- Ho contact to ZnTe(110): ML-r2SCAN interfacial energy γ -2.17 J m⁻²